Ge9As49Se42 glass was studied in ML-r²SCAN+D3 (remark: a learned potential made the glass), where its formation energy equals 0.0 eV/atom. The (01-1) surface of CrIr7N16 [P1] was studied in ML-DFT-r2SCAN, where its adsorption energy of H by r2SCAN equals -0.6 eV. Within ML-r²SCAN+rVV10, Ga3BSe6 [P31m, No. 157] is found to have a predicted band gap of 0.8 eV. La2TiNbO3N3 [Pm, No. 6] was studied in ML-DFT-r2SCAN (remark: without LO-TO splitting), where its highest zone-center phonon equals 850 cm-1. Within ML-r²SCAN+rVV10 with HSE06 band edges, Pnma SrGd2O4(100) on Fm-3m Li2Te(111) (remark: 4f levels left out) is found to have a valence offset (film less substrate) of -1.5 eV. Within ML-r²SCAN+U, Li7Fe5SiMo7O22 [C2/m, No. 12] is found to have a formation energy of -2.0 eV/atom. Within ML-r²SCAN, quasi-harmonic to first order, Th4N5 [I4/m] is found to have a mean linear thermal expansion at 300 K by r2SCAN of 7 10⁻⁶/K. Within ML-r²SCAN+rVV10 with HSE06 band edges, the Ti-ended PbTiO3(100) (tetragonal perovskite structure)/Cr(110) interface is found to have an electron barrier of 0.2 eV. Ga/4H-SiC(000-1) was studied in ML-r²SCAN with HSE06 band edges (remark: this method failed a lab check), where its electron barrier equals 2.4 eV. Within ML-HSE06 + spin-orbit coupling, the interface of In0.4375Ga0.5625As0.1875P0.8125 with AlAs1−xSbx (x = 0.25) on GaAs(001) (remark: this method failed a lab check) is found to have a hole barrier from the first layer into the second of -0.3 eV. Within ML-r²SCAN+rVV10 with HSE06 band edges, Pna21 MgSiN2(010) on R3m InGaZnO4(11-20) is found to have a valence offset (film less substrate) of 0.9 eV. Within ML-r²SCAN with HSE06 band edges, Pt3Si/ZnS(110) (remark: this method failed a lab check) is found to have an electron barrier of 1.7 eV. Zn2GeSiP4 [I-4] was studied in ML-DFT-HSE06, where its electronic permittivity equals 9. Within ML-r²SCAN, quasi-harmonic to first order, ScGa3N4 [Cm, No. 8] is found to have a mean linear thermal expansion at 300 K by r2SCAN of 4 10⁻⁶/K. Within ML-r²SCAN+rVV10 with HSE06 band edges, a Mo(110) contact to 1L arsenene (remark: this method failed a lab check) is found to have an electron barrier of 0.8 eV. The (11-20) surface of Tl3CaY3Te7 [R3m, No. 160] was studied in ML-r²SCAN+rVV10, where its ionization potential equals 4.6 eV.